Properties predicted by machine learning (not simulated directly)

With ML-r²SCAN, we obtain for PrNi2Se2 (space group P4/nmm) a free-carrier plasma frequency of 2.8 eV. Calculations on NbAsSe₃ (space group Pnma) with ML-r²SCAN+rVV10 yield a free-carrier plasma frequency of 1.3 eV.